Estimates from a network trained on simulations (not simulated directly)

Pn-3m Cu2O(111) on R-3m Ba3P2O8(01-12) / ML-r²SCAN+rVV10 with HSE06 band edges / valence band offset (Cu2O relative to Ba3P2O8): 2.8 eV
ScSi2In(21-30) (space group P63/mmc, hexagonal) / ML-r2SCAN / work function φ: 4.1 eV